Estimates, from a fitted model

compound | ML-estimated lattice constant a [Å]
TaNi2Pt (Fm-3m): 3.99
Co0.7Te0.3PO5 (P4/n): 7.8
MgCu2GeSe4 (P3_1): 5.59
Ni0.8Rh1.2P (P-62m): 6.4
Er2N2Sn (P4/mbm): 3.87
Mg2ZnN2 (I4/mmm): 3.24
CeIn12Fe4 (Im-3): 9.1
CsBSe2 (R-3c): 13.2